Properties predicted by machine learning (not first-principles results).

- (010)-oriented MoScSbO<sub>6</sub> surface (Pna2<sub>1</sub>): ML-DFT-r2SCAN surface energy γ 0.60 J m⁻²
- (10-1)-oriented barium monofluorophosphate surface (P2<sub>1</sub>/c), from the bulk band edges: ML-DFT-HSE06 ionization potential 7.82 eV
- film of tetragonal Ba<sub>3</sub>SiO<sub>5</sub> (110) on hexagonal WSe<sub>2</sub> (0001): ML-r2SCAN+rVV10 with HSE06 band edges hole barrier from Ba<sub>3</sub>SiO<sub>5</sub> into WSe<sub>2</sub> -0.33 eV
- La2Y3Sn2 (C2/m), (100) surface: ML-DFT-r2SCAN vacuum work function 2.81 eV
- Au (111) deposited on VN (001): ML-r2SCAN+rVV10 (remark: this method failed a lab check) work of interfacial separation per unit area 1.47 J m⁻²
- 4H-SiC covered by a-Ti<sub>0.6</sub>Eu<sub>0.4</sub>O<sub>1.8</sub>: ML-r2SCAN with hybrid band edges (remark: a learned potential made the glass; this method failed a lab check) conduction-band offset ΔE<sub>c</sub> (barrier for electrons) -0.23 eV
- CaFe2O4-type Co<sub>2</sub>CaO<sub>4</sub>, N<sub>O</sub> defect: ML-r2SCAN with HSE06 band edges (remark: further charges may be stable) charge-state transition level (0/-) referenced to the VBM 2.11 eV
- (01-12)-oriented Mn<sub>2</sub>Sr<sub>3</sub>O<sub>8</sub> surface (R-3m), from the bulk band edges: ML-r2SCAN+U ionization potential 5.41 eV